Estimates from a network trained on simulations for real and hypothetical materials (not simulated directly):

When Zr at infinite dilution in fcc titanium is calculated with ML-r2SCAN meta-GGA, the heat of solution with respect to the pure elemental solute is 0.36 eV.
When Ca at infinite dilution in aluminum (Al) in No. 225 is calculated with ML-r2SCAN meta-GGA, the heat of solution with respect to the pure elemental solute is 0.26 eV.
We ran ML-r2SCAN meta-GGA on Ca at infinite dilution in rhodium (Rh) in No. 225 and found that its heat of solution with respect to the pure elemental solute is 0.47 eV.
When Si at infinite dilution in iridium (Ir) in No. 225 is calculated with ML-r2SCAN meta-GGA, the heat of solution with respect to the pure elemental solute is -0.43 eV.